Estimates, from a fitted model

Columns: ML-estimated lowest direct gap [eV]; ML-estimated thermal conductivity λ [W/(m K)]
NbTl$_3$Se$_4$ is 2.04 0.347
CaZr$_4$Cu$_3$O$_{12}$ is 2.42 2.85
SrHoAgSe$_3$ is 2.40 1.04
Ba$_{0.66}$Sr$_{0.34}$Ti$_{0.995}$Mn$_{0.005}$O$_3$ is 3.60 3.52
AgBi$_5$S$_8$ is 0.89 0.96
Ti3N4 is 0.96 7.1
Gd$_2$Fe$_3$O$_7$ is 2.27 4.72
Si$_3$As$_4$ is 1.30 9.1
Hf$_{0.8554}$Zr$_{0.0546}$S$_2$ is 2.34 5.9
Ni(SiP)$_3$ is 1.30 7.8
Rb2AgBiBr6 is 2.64 0.366